Estimates for ideal, clean interfaces

{"compound": "I4/mmm ZrH2(101) on Fm-3m VH2(111)", "method": "surrogate r2SCAN+rVV10", "W_sep [J/m²]": 2.2}
{"compound": "monoclinic LaTaO₄(100) covered by cubic SrHg(110)", "method": "surrogate r2SCAN+rVV10", "remark": "this method failed a lab check: work of separation", "W_sep [J/m²]": 1.3}
{"compound": "half-Heusler YNiSb(110) covered by hexagonal TiB₂(101̄2)", "method": "surrogate r2SCAN+rVV10", "remark": "this method failed a lab check: work of separation", "W_sep [J/m²]": 3.1}
{"compound": "cubic LaTe(100) covered by tetragonal NbP(001)", "method": "surrogate r2SCAN+rVV10", "W_sep [J/m²]": 2.3}
{"compound": "orthorhombic Al₄CO₄(110) covered by orthorhombic GeF₂(101)", "method": "surrogate r2SCAN+rVV10", "W_sep [J/m²]": 1.2}
{"compound": "bcc Mo(111) covered by tetragonal Cr₅B₃(001)", "method": "surrogate r2SCAN+rVV10", "W_sep [J/m²]": 5.4}
{"compound": "Fm-3m ThN(100) on Cmcm YGe3(010)", "method": "surrogate r2SCAN+rVV10", "W_sep [J/m²]": 2.4}
{"compound": "MAX-phase Zr₂InN(0001) covered by orthorhombic Cu₂SnTe₃(010)", "method": "surrogate r2SCAN+rVV10", "W_sep [J/m²]": 2.5}
{"compound": "orthorhombic IrGe(011) covered by orthorhombic SrNbO₃(010)", "method": "surrogate r2SCAN+rVV10", "W_sep [J/m²]": 2.3}
{"compound": "cubic RuAl(100) covered by hexagonal YGa₂(112̄0)", "method": "surrogate r2SCAN+rVV10", "W_sep [J/m²]": 4.7}
{"compound": "Ir(111) on TiSi2(010) (C54 structure)", "method": "surrogate r2SCAN+rVV10", "remark": "this method has passed no lab check, and failed one on pairs that react", "W_sep [J/m²]": 4.5}
{"compound": "orthorhombic CsS(011) covered by tetragonal VNi₃(112)", "method": "surrogate r2SCAN+rVV10", "remark": "this method failed a lab check: work of separation", "W_sep [J/m²]": 1.5}